{"compound": "Cd3Tl2K4I6F6", "space_group": "No. 14", "method": "ML-r2SCAN+rVV10 shifted to the HSE06 gap", "photon energy at which the direct absorption coefficient reaches 10 μm⁻¹ [eV]": 4.43}
{"compound": "ZnGeAsP", "space_group": "No. 9", "system": "Co(Zn) defect", "method": "ML-DD-RSH-CAM", "remark": "further charges may be stable", "(0/-) level's depth below the conduction band minimum [eV]": 0.60}
{"compound": "Zn6Rh6Sc", "space_group": "No. 71", "method": "ML-DFT (r2SCAN)", "imaginary dielectric function ε_2 (interband only) at 1 eV": 42.2}
{"compound": "Pt3Pd2Ti3", "space_group": "No. 71", "method": "ML-DFT (r2SCAN)", "imaginary relative permittivity (2nk) at 633 nm": 25.2}
{"compound": "C4H4N4O2Zn", "space_group": "No. 14", "method": "ML-r2SCAN+rVV10 shifted to the HSE06 gap", "n(589 nm)": 1.67}
{"compound": "PrVO3", "space_group": "Pnma", "method": "ML-hybrid DFT (HSE06)", "normal-incidence reflectance below the band gap": 0.143}
{"compound": "Pt4AgInAl3La", "space_group": "No. 215", "method": "ML-DFT (r2SCAN)", "electronic DOS at the Fermi energy [per eV per atom]": 0.413}
{"compound": "CaCuGaGe2", "space_group": "I4", "method": "ML-DFT (r2SCAN)", "cohesion energy [eV atom⁻¹]": 3.66}